Neural-network predictions for real and hypothetical materials (not calculations):

CuZn2AlS4 (space group I-42m), Cu vacancy | ML-HSE06 (remark: further charges may be stable) | transition level ε(-/0) measured from the VBM 0.20 eV